Estimates for ideal, clean interfaces

According to ML-estimated r2SCAN+rVV10, ZrH₂(101) covered by WSi₂(101) has a work of separation of 2.7 J/m².
According to ML-estimated r2SCAN+rVV10, Pnma GaO2H(100) on Pmn21 Te2SO7(010) has a work of separation of 0.3 J/m².
According to ML-estimated r2SCAN+rVV10, AgInTe₂(110) covered by TiW(110) [bcc (110)] (remark: this method failed a lab check: work of separation) has a work of separation of 2.3 J/m².
At the ML-estimated r2SCAN+rVV10 level, GeSe(100) covered by TaNi₂(001) (remark: this method failed a lab check: work of separation) shows a work of separation of 2.2 J/m².
At the ML-estimated r2SCAN+rVV10 level, NbIr₃(100) covered by YGe₃(010) shows a work of separation of 5 J/m².
According to ML-estimated r2SCAN+rVV10, BaF₂(110) covered by AlP(110) has a work of separation of 0.9 J/m².
According to ML-estimated r2SCAN+rVV10, NbIr₃(110) covered by LiTl(110) has a work of separation of 3.3 J/m².
At the ML-estimated r2SCAN+rVV10 level, Hf₂Ge(112) covered by Mn₂Au(110) shows a work of separation of 2.9 J/m².
At the ML-estimated r2SCAN+rVV10 level, K₂SnCl₆(110) covered by Ni₃Si(100) (remark: this method failed a lab check: work of separation) shows a work of separation of 1.3 J/m².
According to ML-estimated r2SCAN+rVV10, Pm-3m LuPd(110) on Imma Zn2SnO4(010) [spinel (110)] (remark: this method failed a lab check: work of separation) has a work of separation of 4.2 J/m².
According to ML-estimated r2SCAN+rVV10, ScSb(100) covered by SrHg(100) has a work of separation of 1.2 J/m².
At the ML-estimated r2SCAN+rVV10 level, TiO₂(100) (P4₂/mnm) covered by InGaN₂(010) [wurtzite (10-10)] shows a work of separation of 1.4 J/m².
According to ML-estimated r2SCAN+rVV10, Fd-3m YPt2(110) on P213 RhSi(110) has a work of separation of 3.3 J/m².
At the ML-estimated r2SCAN+rVV10 level, MgB₂(10-10) covered by Pt₂Si(101) shows a work of separation of 3 J/m².
At the ML-estimated r2SCAN+rVV10 level, In(110) covered by TiSi(110) shows a work of separation of 1.7 J/m².
According to ML-estimated r2SCAN+rVV10, MgCu₂(111) covered by Fe₃Al(100) has a work of separation of 3.2 J/m².